Values estimated by a neural network for known or invented materials

Calculations on the v_Ta^{0} defect in tetragonal TaIr2 in I4/mmm (tantalum-rich environment) with ML-r2SCAN yield a defect formation enthalpy ΔHf of 3.68 eV.